Task: estimate the ML-r²SCAN with HSE06 band edges result for TiGa3 on ZnO(000-1) (remark: this method failed a lab check).
Answer: n-type SBH -0.05 eV